# Learned estimates of DFT results for known or invented materials

InxGa1−xAs (x = 0.125)–Al0.9375Ga0.0625As0.875P0.125 heterointerface on GaAs(001) / ML-HSE06+SOC (remark: this method failed a lab check) / electron barrier from the first layer into the second layer: 0.2 eV